Estimates for ideal, clean interfaces

We ran ML-predicted r2SCAN+rVV10 on orthorhombic HfSi2(010) on orthorhombic Gd3NbO7(010) (remark: this method failed a lab check: work of separation) and found that its ideal work of separation is 1.3 J m⁻².
When Sr(001) in contact with SrVO3(110) is calculated with ML-predicted r2SCAN+rVV10 (remark: this method has passed no lab check, and failed one on pairs that react), the ideal work of separation is 1.6 J m⁻².
When fcc Pt(111) on L21 Co2FeAl(111) is calculated with ML-predicted r2SCAN+rVV10, the ideal work of separation is 4.4 J m⁻².
We ran ML-predicted r2SCAN+rVV10 on orthorhombic Pt2Ge3(100) on cubic Rb2Te(110) (remark: this method failed a lab check: work of separation) and found that its ideal work of separation is 1 J m⁻².
We ran ML-predicted r2SCAN+rVV10 on hexagonal MoN(10-10) on cubic YP(100) and found that its ideal work of separation is 1.6 J m⁻².
We ran ML-predicted r2SCAN+rVV10 on rhombohedral RbSmS2(10-14) on rhombohedral NiCl2(0001) and found that its ideal work of separation is 0.3 J m⁻².
When Ca(111) in contact with graphite-structured C(0001) is calculated with ML-predicted r2SCAN+rVV10 (remark: this method failed its lab check), the ideal work of separation is 0.7 J m⁻².
We ran ML-predicted r2SCAN+rVV10 on cubic BAs(111)B on marcasite-type OsSb2(010) and found that its ideal work of separation is 1.9 J m⁻².